Predictions of a model fitted to DFT for known or invented materials

When CsAgCdTe2 (space group I-4m2, No. 119) is calculated with ML-r2SCAN+rVV10, the predicted smallest direct band-gap energy Eg,dir is 1.4 eV.
When SnTaMn2O8 (space group Cmmm, No. 65) is calculated with ML-r2SCAN+U, the spin polarization at the Fermi level is 98 %.
We ran ML-r2SCAN+U shifted to the HSE06 gap on Ra4Hf2NiSnO12 (space group Pbca) and found that its η_max of an ideal 0.5 μm thick solar cell (direct transitions only) is 18 %.
We ran ML-r2SCAN meta-GGA on TiAl4Ge3O12 (space group P2_12_12_1, No. 19) and found that its F_vib(298 K) is 65 meV atom⁻¹.
We ran ML-r2SCAN+rVV10 on a V(110)/scheelite-type PbWO4(101) stack and found that its vertical distance across the interface is 1.5 Å.
We ran ML-r2SCAN+U on NiOF (space group P-1, No. 2) and found that its lowest energy among non-FM spin configurations, referenced to FM is -13 meV per magnetic atom.
When AgMo9 (space group P4/mmm, No. 123) is calculated with ML-r2SCAN meta-GGA, the reflectance (λ = 550 nm) is 61 %.
We ran ML-r2SCAN meta-GGA on Mg2Pd8Zn (space group I4_1/amd, No. 141) and found that its L* value is 82.